These calculated values have been blurred a little, so none is exact

alpha-Al2O3 (R-3c), Zn occupying one Al site immediately neighbouring substitutional Y on the Al site
functional: approximate HSE06
energy released by the reaction Y_Al(0) + Zn_Al(0) → Y_Al–Zn_Al(0): 0.69 eV

polar orthorhombic HfO2 (Pca21), single Sr atom replacing Hf adjacent to a single La atom replacing Hf
functional: approximate HSE06
remark: the host may rearrange around La_Hf–Sr_Hf(0); the host may rearrange around La_Hf(+2); the host may rearrange around Sr_Hf(+2)
binding energy (positive if they attract) (Fermi level at the host's own trapped hole's level): -0.83 eV

4H-SiC, single C vacancy paired with P at a site normally held by Si at nearest-neighbour distance
functional: approximate HSE06
neutral complex dissociation energy: 1.86 eV

monoclinic ZrO2 (P21/c), nearest-neighbour configuration of La occupying one Zr site and Nb occupying one Zr site
functional: approximate HSE06
energy released by the reaction La_Zr(-1) + Nb_Zr(-1) → La_Zr–Nb_Zr(-2): -0.38 eV